Estimated by a model fitted to DFT

C11b TaNi₂(001)/zircon TbVO₄(110) by ML-estimated r²SCAN+rVV10 (remark: this method failed a lab check: work of separation) -> work of separation per unit area 1.64 J/m²
cubic Ir(100)/hexagonal close-packed Lu(0001) by ML-estimated r²SCAN+rVV10 -> work of separation per unit area 5.74 J/m²
P63/mmc Ru(10-10) on P42/mnm TaO2(110) by ML-estimated r²SCAN+rVV10 -> work of separation per unit area 2.44 J/m²
Pm-3m BaMoO3(111) on P63/mmc Tc(10-11) by ML-estimated r²SCAN+rVV10 -> work of separation per unit area 3.85 J/m²
P42/mnm MgF2(100) on Fm-3m Mg2Si(111) by ML-estimated r²SCAN+rVV10 -> work of separation per unit area 0.53 J/m²
tetragonal MgH₂(110)/cubic ZnTe(110) by ML-estimated r²SCAN+rVV10 -> work of separation per unit area 0.71 J/m²
Li(110) on Li2O(110) (antifluorite structure) by ML-estimated r²SCAN+rVV10 (remark: this method failed a lab check: a work of adhesion's change between two substrates) -> interface separation energy 0.89 J/m²
face-centered cubic Pb(100)/body-centered cubic W(100) by ML-estimated r²SCAN+rVV10 -> work of separation per unit area 2.78 J/m²
emplectite BiCuS₂(001)/cubic CsH(100) by ML-estimated r²SCAN+rVV10 -> work of separation per unit area 0.39 J/m²
face-centered cubic Au(110)/tetragonal MoO₂(100) by ML-estimated r²SCAN+rVV10 -> work of separation per unit area 0.74 J/m²
cubic MgPd(100)/rhombohedral Ba₂PCl(101̄4) by ML-estimated r²SCAN+rVV10 (remark: this method failed a lab check: work of separation) -> work of separation per unit area 1.65 J/m²
fcc Cu(111)/cubic YbHg(110) by ML-estimated r²SCAN+rVV10 -> work of separation per unit area 2.51 J/m²
Fm-3m YB12(110) on Pm-3m ThTe(110) by ML-estimated r²SCAN+rVV10 -> work of separation per unit area 3.1 J/m²
cubic CoSi₂(111)/hexagonal MoS₂(0001) by ML-estimated r²SCAN+rVV10 (remark: this method failed a lab check: work of separation) -> work of separation per unit area 0.37 J/m²
SiC(110) (F4̄3m)/cubic Xe(111) by ML-estimated r²SCAN+rVV10 -> work of separation per unit area 0.25 J/m²
I4/m Nb5Te4(100) on P4132 Nb3Al2C(100) by ML-estimated r²SCAN+rVV10 -> work of separation per unit area 1.63 J/m²
cubic ZrRu(110)/tetragonal ZrAl₃(101) by ML-estimated r²SCAN+rVV10 -> work of separation per unit area 3.43 J/m²
La(111) on a GaN(112̄0) substrate by ML-estimated r²SCAN+rVV10 (remark: this method failed its lab check) -> interface separation energy 2.55 J/m²
Ca(001) on a PbWO₄(101) substrate by ML-estimated r²SCAN+rVV10 (remark: this method failed a lab check: a work of adhesion's change between two substrates) -> interface separation energy 1.19 J/m²
Fm-3m HfO2(111) on R-3m RbHoS2(0001) by ML-estimated r²SCAN+rVV10 -> work of separation per unit area 0.21 J/m²
Pm-3m MgPd(110) on P4/mmm TiAl(101) by ML-estimated r²SCAN+rVV10 -> work of separation per unit area 2.79 J/m²
hexagonal Na₃As(0001)/hexagonal WSe₂(0001) by ML-estimated r²SCAN+rVV10 -> work of separation per unit area 0.37 J/m²
orthorhombic RuB₂(100)/rhombohedral BaNiF₆(112̄0) by ML-estimated r²SCAN+rVV10 (remark: this method failed a lab check: work of separation) -> work of separation per unit area 2.26 J/m²
Fm-3m Rh2P(110) on P63mc MoN(10-10) by ML-estimated r²SCAN+rVV10 -> work of separation per unit area 3.02 J/m²
P63/mmc TaS2(0001) on P63/mmc Pt2Si3(0001) by ML-estimated r²SCAN+rVV10 -> work of separation per unit area 1.38 J/m²
orthorhombic Ba₂ZnAs₂(010)/cubic RuGe(100) by ML-estimated r²SCAN+rVV10 -> work of separation per unit area 1.88 J/m²
Pnma NdRhO3(001) on Pnma Sb2Se3(100) by ML-estimated r²SCAN+rVV10 -> work of separation per unit area 0.87 J/m²
NaCl-type InTe(111)/monoclinic NbTe₂(201̄) by ML-estimated r²SCAN+rVV10 -> work of separation per unit area 0.5 J/m²
tetragonal InGaSb₂(100) [zincblende (110)]/rhombohedral MgPSe₃(0001) by ML-estimated r²SCAN+rVV10 -> work of separation per unit area 0.22 J/m²
orthorhombic V₃B₄(110)/rhombohedral RbLaSe₂(101̄4) by ML-estimated r²SCAN+rVV10 (remark: this method failed a lab check: work of separation) -> work of separation per unit area 1.05 J/m²
Pm-3m ScPt(110) on Cmc21 Ca3Ti2O7(100) by ML-estimated r²SCAN+rVV10 (remark: this method failed a lab check: work of separation) -> work of separation per unit area 1.66 J/m²
orthorhombic BaPd(010)/cubic Sc₃InN(110) by ML-estimated r²SCAN+rVV10 -> work of separation per unit area 1.21 J/m²